Estimated by a model fitted to DFT

{"compound": "zinc-blende BAs", "system": "+1 state of Ag_B with a neighbouring V_B", "method": "ML-predicted HSE06", "migration enthalpy [eV]": 3.46}
{"compound": "ZrO2", "system": "Ga_O bound to a nearest-neighbour O vacancy in the -1 charge state, tetragonal", "method": "ML-estimated r2SCAN", "energy barrier for diffusion (excluding formation) [eV]": 2.75}
{"compound": "CaF2", "space_group": "Fm-3m", "system": "interstitial Cr diffusion, fluorite-type, charge +2", "method": "estimated r2SCAN", "diffusion barrier [eV]": 1.8}
{"compound": "GeO2", "system": "+1 state of Al interstitial, rutile", "method": "ML-r2SCAN", "activation energy for migration [eV]": 1.57}
{"compound": "CoSi2", "space_group": "Fm-3m", "system": "Pd_Si bound to a nearest-neighbour Si vacancy, fluorite-type", "method": "estimated r2SCAN", "hopping barrier for long-range diffusion [eV]": 1.86}
{"compound": "zinc-blende ZnSe", "system": "F_Se–V_Se complex in the +3 charge state", "method": "estimated r2SCAN", "migration energy [eV]": 1.64}
{"compound": "Cu2O", "system": "La in interstitial configuration with charge +3, cuprite", "method": "surrogate r2SCAN", "migration energy [eV]": 0.96}
{"compound": "germanium", "system": "Se(Ge) diffusing via V(Ge) with charge +2", "method": "estimated r2SCAN", "diffusion barrier [eV]": 1.5}
{"compound": "TiO2", "space_group": "P42/mnm", "system": "P hopping via vacancies, rutile, on O's site, paired with a vacancy of O, charge +1", "method": "ML-HSE06", "diffusion barrier [eV]": 1.74}
{"compound": "Y3Al5O12", "system": "interstitial Ni atom with charge +1, garnet", "method": "ML-predicted r2SCAN", "rate-limiting migration barrier [eV]": 0.5}
{"compound": "Si2N2O", "space_group": "Cmc21", "system": "interstitial Ta atom in the 0 charge state, orthorhombic", "method": "estimated r2SCAN", "migration barrier [eV]": 0.87}
{"compound": "ZnS", "space_group": "F-43m", "system": "migration of interstitial Sb, zinc-blende, charge +3", "method": "ML-estimated r2SCAN", "migration barrier [eV]": 1.27}
{"compound": "SiGe, ordered as zinc blende (the real alloy is random)", "system": "interstitial Co, q = 0", "method": "surrogate r2SCAN", "diffusion barrier [eV]": 0.42}
{"compound": "rhombohedral YOF", "system": "Sb_Y bound to a nearest-neighbour Y vacancy [-3]", "method": "ML-predicted r2SCAN", "kinetic barrier to long-range diffusion [eV]": 2.95}
{"compound": "SnO2", "space_group": "P42/mnm", "system": "Be hopping via vacancies, rutile, on Sn's site, paired with a vacancy of Sn, charge -6", "method": "ML-HSE06", "rate-limiting migration barrier [eV]": 1.83}
{"compound": "Y2O3", "space_group": "Ia-3", "system": "mobile interstitial Ni with charge +1, bixbyite", "method": "ML-estimated r2SCAN", "migration enthalpy [eV]": 0.94}
{"compound": "In2O3", "system": "Lu_In–V_In complex [-3], bixbyite", "method": "ML-predicted HSE06", "diffusion barrier [eV]": 2.52}
{"compound": "α-Al2O3", "system": "interstitial C, q = 0", "method": "ML-estimated r2SCAN", "energy barrier for diffusion (excluding formation) [eV]": 2.67}
{"compound": "SrTiO3", "system": "diffusing Ni interstitials with charge 0, tetragonal", "method": "estimated HSE06", "migration enthalpy [eV]": 1.24}
{"compound": "ZrSiO4", "space_group": "I41/amd", "system": "interstitial Sb atoms with charge +5, zircon-type", "method": "ML-estimated HSE06", "migration energy [eV]": 1.88}
{"compound": "SiC", "system": "Y(Si) diffusing via V(Si) with charge 0, 4H", "method": "ML-estimated r2SCAN", "long-range migration barrier [eV]": 5.19}
{"compound": "C", "system": "mobile interstitial Lu with charge +1, diamond-cubic", "method": "surrogate HSE06", "migration barrier [eV]": 2.88}
{"compound": "InP", "space_group": "F-43m", "system": "+5 state of the Nb interstitial, zinc-blende", "method": "surrogate HSE06", "migration barrier [eV]": 2.64}
{"compound": "ordered crystalline InGaZnO4", "system": "interstitial vanadium diffusion, +1 charge state", "method": "estimated HSE06 hybrid DFT", "migration barrier [eV]": 0.9}
{"compound": "zinc-blende GaAs", "system": "Cl_As + V_As complex in charge state +3", "method": "ML-r2SCAN", "diffusion barrier [eV]": 2.35}
{"compound": "bulk hexagonal BN", "system": "interstitial Co carrying total charge +2", "method": "ML-predicted r2SCAN", "diffusion barrier [eV]": 0.44}
{"compound": "GaN", "system": "Ga-site Mn with an adjacent Ga vacancy with charge -2, wurtzite", "method": "ML-HSE06", "migration energy [eV]": 2.51}
{"compound": "zinc-blende CdTe", "system": "P_i in the +3 charge state", "method": "ML-predicted r2SCAN", "kinetic barrier to long-range diffusion [eV]": 0.96}
{"compound": "Pt", "space_group": "Fm-3m", "system": "Ge_Pt with a neighbouring V_Pt, fcc", "method": "estimated r2SCAN", "activation energy for migration [eV]": 0.95}
{"compound": "α-quartz SiO2", "system": "Ag atom at an interstitial site in the +2 charge state", "method": "estimated r2SCAN", "long-range migration barrier [eV]": 0.18}
{"compound": "BeO", "space_group": "P63mc", "system": "Fe_i in the +3 charge state, wurtzite", "method": "surrogate HSE06", "hopping barrier for long-range diffusion [eV]": 1.59}
{"compound": "ZnTe", "space_group": "F-43m", "system": "La_int, q = +3, zinc-blende", "method": "ML-r2SCAN", "long-range migration barrier [eV]": 1.29}